Estimated by a model fitted to DFT

Q: What does estimated r²SCAN+rVV10 give for Im-3m K(100) on P63/mmc Zr2InN(0001)?
A: The W_sep is 1.06 J/m2.

Q: What does estimated r²SCAN+rVV10 give for Fm-3m HoTe(100) on Fd-3m C(111) (remark: this method failed a lab check: work of separation)?
A: The W_sep is 2.49 J/m2.